# Output of a DFT surrogate

crystal & symmetry & functional & hole mass [m_e] \\
\hline
CaB$_{12}$N$_2$ & Imma & ML-DFT (r2SCAN) & 0.68 \\
CdSnO$_3$ & R-3 & ML-DFT (r2SCAN) & 3.16 \\
BaBi$_2$(SeO$_3$)$_4$ & P-1 & ML-DFT (r2SCAN) & 4.6 \\
C20H28MgAg2O26 & P-1 & ML-r2SCAN+rVV10 & 9.6 \\